Surrogate-model predictions for known or invented materials (not calculations):

When Th₃SnN₃ [C2/m, #12] is calculated with ML-r2SCAN, the free-carrier plasma frequency is 2.4 eV. We ran ML-r²SCAN+rVV10 with HSE06 band edges on the Ag(100) [Fm3̄m]/CuAlS₂(101) [I4̄2d] interface (remark: this method failed a lab check) and found that its barrier height ΦBn is 1.7 eV. We ran ML-r²SCAN+rVV10 on TiTaP₂ [Imm2, #44] and found that its shear elastic modulus is 113 GPa. We ran ML-r²SCAN+rVV10 with HSE06 band edges on an AlF₃(011̄2) [R3̄c]/CdS(110) [F4̄3m] heterostructure and found that its valence-band edge of AlF₃ above that of CdS is -5.4 eV. We ran ML-r2SCAN on Pb2Pd(SeO3)2Cl2 [P21/c] and found that its shear elastic modulus is 15 GPa. When the (001) surface of La₄ScN₅ [I4/m, #87] is calculated with ML-BEEF-vdW, on RPBE's structures, the CO adsorption energy (BEEF-vdW) is -1.4 eV. When the (0001) surface of Zn₂GeTe₄ [P3̄m1, #164] is calculated with ML-r²SCAN+rVV10, the electron work function is 5.7 eV. When the (100) surface of lithium niobite (LiNbO₂) [P2₁/m, #11] is calculated with ML-r²SCAN+U, the IP is 1.9 eV. We ran ML-r²SCAN+rVV10 on P3221 SiO2(01-11) on I-42d CuGaS2(110) (remark: this method failed a lab check) and found that its interfacial work of separation is 1.2 J m⁻². We ran ML-r2SCAN on amorphous Sn40P31Si29 oxide (remark: a learned potential made the glass) and found that its ε(0) is 7.3. When AlTi₃O₈ [P4̄m2, #115] is calculated with ML-r²SCAN+U, the incompressibility is 187 GPa. We ran ML-r2SCAN on the (112) surface of Ca₄PI₅ [C2/m, #12] and found that its IP is 5.1 eV. We ran an ML model of the study of adsorption in HSE06 (starting from r²SCAN's structures) on the (110) surface of Mn₅PdS₈ [F4̄3m, #216] and found that its HSE06 adsorption energy of OH is 0.5 eV. When the (112̄1) surface of ZrRuSn [P6̄2m, #189] is calculated with an ML model of the study of adsorption in HSE06+D4 (starting from r²SCAN's structures), the O* adsorption energy ΔE_ads (hybrid DFT, HSE06+D4) is -1.7 eV. We ran ML-evGW0 on BaAl₆Hg₂Te₂Se₁₀ [P1̄, #2] and found that its predicted band gap Eg is 3.1 eV. We ran ML-r2SCAN on a dilute Pd solute in Mo [Im-3m] and found that its solution energy relative to the elemental solute is 1.0 eV. We ran ML-r²SCAN+U on Cs₄FeRuO₆ [P2/c, #13] and found that its hole effective mass mh* is 20 m_0. When LuCdAsSe [Pnma, #62] is calculated with ML-r²SCAN+rVV10, the hole effective mass mh* is 0.4 m_0. We ran ML-r2SCAN on Cu alloyed with Tl (T = 700 K) and found that its Gibbs free energy of grain boundary segregation is -0.7 eV. When a neutral Cd vacancy in VCuCd3 [Cmcm] (Cd-rich) is calculated with ML-r2SCAN, the formation enthalpy is 0.9 eV. We ran ML-r2SCAN on Rb₁₂PaBiO₁₂ [Pmmm, #47] and found that its incompressibility is 37 GPa. We ran ML-r²SCAN+rVV10 on amorphous Cr–Ni–N–H (78 at.% Cr, 6 at.% Ni, 4 at.% N and 12 at.% H, 2.224 g/cm3) (remark: a learned potential made the glass) and found that its ΔEf is 0.4 eV/atom. We ran ML-r²SCAN+U on ZnMnF4 [Pnc2] and found that its conduction-band effective mass is 0.5 m_0. We ran ML-HSE06+SOC on the interface of GaSb with In₀.₆₂₅Ga₀.₃₇₅As₀.₆₈₇₅Sb₀.₃₁₂₅ (substrate: InAs(001)) (remark: this method failed a lab check) and found that its conduction-band edge of In₀.₆₂₅Ga₀.₃₇₅As₀.₆₈₇₅Sb₀.₃₁₂₅ above that of GaSb is -0.7 eV. We ran ML-r²SCAN+U on NiZr2O2(PO4)2 [P21/c] (at 300 K) and found that its lattice contribution to thermal conductivity in the isotopically pure limit is 4 W m-1 K-1. When Ba₃Li₄BeAl₄P₈ [Cc, #9] is calculated with ML-r²SCAN+rVV10, the E_form is -1.0 eV/atom. We ran ML-r2SCAN on Cu in dilute solid solution in metallic silver (Ag) and found that its solution energy relative to the elemental solute is 0.4 eV. When Be3ZnSbS2Br [P-1] is calculated with ML-r2SCAN, the incompressibility is 50 GPa. When an As-for-S substitution in Y₃ONS₂ [C2/m, #12] is calculated with ML-DD-RSH-CAM (remark: further charges may be stable), the ε(0/1-) − Ev is 1.9 eV. When CaY₃Al₈ [P3m1, #156] is calculated with ML-r2SCAN, the free-carrier plasma frequency is 3.6 eV. We ran ML-r2SCAN on Li₂In₂SiO₆ [Cc, #9] and found that its ε∞ is 3.3. When Nb₂AlC in contact with GaP(001) is calculated with ML-r²SCAN with HSE06 band edges (remark: this method failed a lab check), the barrier height ΦBn is 1.0 eV.